Task: estimate the ML-r²SCAN+SOC result for CaSnO3 (space group C2/m).
Answer: conduction-band spin splitting 0.0 meV

Task: estimate the ML-r²SCAN+SOC result for RbHSO4 (space group Pc).
Answer: conduction-band spin splitting 0.0 meV

Q: What does ML-r²SCAN+SOC give for trigonal ordered MoTe₁.₅S₀.₅ (space group P3m1)?
A: The conduction-band spin splitting is 13.2 meV.

Q: What does ML-r²SCAN+SOC give for triclinic C₂₀H₃₆F₄O₁₀ (space group P1̄)?
A: The conduction-band spin splitting is 0.0 meV.

Q: What does ML-r²SCAN+SOC give for triclinic Ti₂HfCaO₇ (space group P1̄)?
A: The conduction-band spin splitting is 0.0 meV.

Task: estimate the ML-r²SCAN+SOC result for orthorhombic CaK₄Ge₃O₉ (space group Pcca).
Answer: conduction-band spin splitting 0.0 meV

Task: estimate the ML-r²SCAN+SOC result for monoclinic Nb₈Ba₅TlKO₂₆ (space group Cm).
Answer: conduction-band spin splitting 0.0 meV

Q: What does ML-r²SCAN+SOC give for monoclinic C₁₂H₁₄O₆ (space group P2₁/c)?
A: The conduction-band spin splitting is 0.0 meV.

Task: estimate the ML-r²SCAN+SOC result for Sr3Ga2P4 (space group Pnnm).
Answer: conduction-band spin splitting 0.0 meV

Q: What does ML-r²SCAN+SOC give for tetragonal Al₂Te₂S (space group I4₁md)?
A: The conduction-band spin splitting is 0.7 meV.

Q: What does ML-r²SCAN+SOC give for triclinic Au₂ZnF₈ (space group P1)?
A: The conduction-band spin splitting is 2.3 meV.

Task: estimate the ML-r²SCAN+SOC result for C7H4LiNO5 (space group P21/c).
Answer: conduction-band spin splitting 0.0 meV

Task: estimate the ML-r²SCAN+SOC result for monoclinic NaMg₃H₂P₃O₁₂ (space group C2/c).
Answer: conduction-band spin splitting 0.0 meV

Q: What does ML-r²SCAN+SOC give for orthorhombic TaGaSr₄O₈ (space group Cmmm)?
A: The conduction-band spin splitting is 0.0 meV.

Task: estimate the ML-r²SCAN+SOC result for tetragonal InO₂ (space group I4₁/a).
Answer: conduction-band spin splitting 0.0 meV

Q: What does ML-r²SCAN+SOC give for triclinic Bi₃Ga₃Ca₂BaO₁₂ (space group P1̄)?
A: The conduction-band spin splitting is 0.0 meV.

Task: estimate the ML-r²SCAN+SOC result for monoclinic C₁₁Br₁₉NO₅ (space group P2₁).
Answer: conduction-band spin splitting 0.7 meV

Q: What does ML-r²SCAN+SOC give for monoclinic SnCdAg₂Se₂S₂ (space group C2)?
A: The conduction-band spin splitting is 1.2 meV.

Q: What does ML-r²SCAN+SOC give for monoclinic ScOI (space group C2/m)?
A: The conduction-band spin splitting is 0.0 meV.

Task: estimate the ML-r²SCAN+SOC result for monoclinic C₉H₁₁Cl₃O₂S (space group Cc).
Answer: conduction-band spin splitting 0.0 meV

Q: What does ML-r²SCAN+SOC give for monoclinic Nb₂SrK₂O₇ (space group C2/m)?
A: The conduction-band spin splitting is 0.0 meV.

Task: estimate the ML-r²SCAN+SOC result for triclinic Ba₃AsPS₈ (space group P1̄).
Answer: conduction-band spin splitting 0.0 meV

Q: What does ML-r²SCAN+SOC give for monoclinic SrBaSiS₄ (space group P2₁/m)?
A: The conduction-band spin splitting is 0.0 meV.

Q: What does ML-r²SCAN+SOC give for orthorhombic Cd₂Sr₂CsSb₃ (space group Pnma)?
A: The conduction-band spin splitting is 0.0 meV.